ML estimates for possibly hypothetical materials:

ML-DFT (r2SCAN) predicts that Rh3ZrIr2 [No. 26] has a least unscreened plasma energy over polarisations of 3.1 eV. ML-DFT (r2SCAN) predicts that SrAu2ZnNi [No. 119] has a mean interband ε2 from 800 to 2500 nm of 35. ML-DFT (r2SCAN) gives Ag2BiGe [No. 119] a formation energy with spin-orbit coupling of 0.2 eV/atom. ML-DFT (r2SCAN) predicts that Ba2MgPd6Al [No. 166] has a rms Fermi velocity of 4.4 ×10⁵ m/s.